According to ML-r²SCAN, quasi-harmonic to first order, HoB2 (P6/mmm) has a mean linear thermal expansion at 300 K by r2SCAN of 6.5 10⁻⁶/K. At the ML-r2SCAN level, CuTe on H-terminated diamond(001) shows an interface energy of 0.82 J/m². At the ML-r²SCAN+rVV10 level, amorphous In62Nb25Zn10Zr3 oxide (remark: a learned potential made the glass) shows a density of 6.19 g/cm³. According to ML-r²SCAN+rVV10, cubic PbS(100) on a monoclinic Ba3P14(10-1) substrate (remark: this method failed a lab check) has a work of separation of 0.33 J/m². At the ML-r²SCAN+rVV10 level, a single silicon impurity atom in elemental gallium (No. 166) shows a heat of solution from its element of 0.71 eV. According to ML-HSE06, a (001)-oriented ZrSeN2 surface (No. 11) (from the bulk band edges) has an ionization potential of 6.04 eV. At the ML-r²SCAN with HSE06's shift level, Te0.7Ga0.16Ge0.14 glass (remark: a learned potential made the glass; this method failed a lab check) shows a predicted Tauc gap of 0.65 eV. According to ML-r²SCAN+rVV10 with HSE06 band edges, S on V's site in K2NiVS4 (Fddd) (remark: further charges may be stable) has a transition level above valence band (0/-1) of 1.22 eV. At the ML-r2SCAN level, a (112)-oriented Pd2MgIn surface (No. 139) shows a surface energy of 1.10 J/m2. At the ML-r2SCAN level, CaLaAlCuSn (No. 12) shows a bulk modulus of 55 GPa. At the ML-r²SCAN+rVV10 with HSE06 band edges level, Pt(001) on TiO2(110) (rutile structure) shows an electron barrier of 0.69 eV. At the ML-r2SCAN level, the (321) surface of MnCdAg6 (I213) shows a work function of 4.24 eV.